According to ML-r2SCAN+U, triclinic LaV2MoAuO8 (space group P-1) has a K0 of 106 GPa.